Properties predicted by machine learning for materials that may not exist

When La2Pt2In2B [C2/m] is calculated with ML-r2SCAN meta-GGA, the imaginary part of the dielectric constant due to interband transitions at 3 eV is 10.7.

We ran ML-r2SCAN meta-GGA on hexagonal Pd2Fe3Zr [P-6m2] and found that its imaginary part of the dielectric constant due to interband transitions at 3 eV is 15.1.

We ran ML-r2SCAN meta-GGA on Au6Ga2Sn [C2/m] and found that its imaginary part of the dielectric constant due to interband transitions at 3 eV is 8.1.

We ran ML-r2SCAN meta-GGA on orthorhombic Cu3ScCa [Cmcm] and found that its imaginary part of the dielectric constant due to interband transitions at 3 eV is 6.97.

When orthorhombic SnIr5Pt2 [Pbam] is calculated with ML-r2SCAN meta-GGA, the imaginary part of the dielectric constant due to interband transitions at 3 eV is 17.5.

We ran ML-r2SCAN+rVV10 on rhombohedral Bi6AuPd3Sb2 [R-3] and found that its imaginary part of the dielectric constant due to interband transitions at 3 eV is 14.4.

When orthorhombic ZnSrP [Pnma] is calculated with ML-r2SCAN meta-GGA, the imaginary part of the dielectric constant due to interband transitions at 3 eV is 10.4.

We ran ML-r2SCAN meta-GGA on orthorhombic Ga5AuRh6 [Cmmm] and found that its imaginary part of the dielectric constant due to interband transitions at 3 eV is 13.2.

We ran ML-r2SCAN meta-GGA on cubic Zn2SiGe3Pd6Rh8 [Fm-3m] and found that its imaginary part of the dielectric constant due to interband transitions at 3 eV is 13.3.

When cubic IrCo7FeZnCa [F-43m] is calculated with ML-r2SCAN meta-GGA, the imaginary part of the dielectric constant due to interband transitions at 3 eV is 14.2.

We ran ML-r2SCAN meta-GGA on tetragonal Ti2HfY6As9 [I4/mmm] and found that its imaginary part of the dielectric constant due to interband transitions at 3 eV is 11.4.

We ran ML-r2SCAN meta-GGA on tetragonal Au3RhSn4LaLi [I4mm] and found that its imaginary part of the dielectric constant due to interband transitions at 3 eV is 13.2.

We ran ML-r2SCAN meta-GGA on orthorhombic Ir8Ge2Be [Immm] and found that its imaginary part of the dielectric constant due to interband transitions at 3 eV is 19.5.

We ran ML-r2SCAN meta-GGA on monoclinic Ag6La2Y [C2/m] and found that its imaginary part of the dielectric constant due to interband transitions at 3 eV is 7.49.

When orthorhombic Pd2IrTa [Amm2] is calculated with ML-r2SCAN meta-GGA, the imaginary part of the dielectric constant due to interband transitions at 3 eV is 29.7.

We ran ML-r2SCAN meta-GGA on CeHf2Ga2Ni3Rh2 [P63mc] and found that its imaginary part of the dielectric constant due to interband transitions at 3 eV is 16.1.

We ran ML-r2SCAN meta-GGA on tetragonal NNbTh [P4/nmm] and found that its imaginary part of the dielectric constant due to interband transitions at 3 eV is 11.5.

We ran ML-r2SCAN meta-GGA on orthorhombic GaRh5Ti2 [Pbam] and found that its imaginary part of the dielectric constant due to interband transitions at 3 eV is 29.3.

When Zr4NbTe5 [I4/m] is calculated with ML-r2SCAN meta-GGA, the imaginary part of the dielectric constant due to interband transitions at 3 eV is 9.8.

We ran ML-r2SCAN meta-GGA on rhombohedral MgZn2Sn4 [R-3m] and found that its imaginary part of the dielectric constant due to interband transitions at 3 eV is 11.7.

We ran ML-r2SCAN meta-GGA on cubic P3Pd2B [Fd-3m] and found that its imaginary part of the dielectric constant due to interband transitions at 3 eV is 14.2.

When BaGa4Rh2Au2 [P1] is calculated with ML-r2SCAN meta-GGA, the imaginary part of the dielectric constant due to interband transitions at 3 eV is 11.6.

We ran ML-r2SCAN meta-GGA on orthorhombic ordered Cu2Ge0.5Si0.5 [Cmcm] and found that its imaginary part of the dielectric constant due to interband transitions at 3 eV is 10.9.

When Ti2CuV [P4/mmm] is calculated with ML-r2SCAN meta-GGA, the imaginary part of the dielectric constant due to interband transitions at 3 eV is 17.4.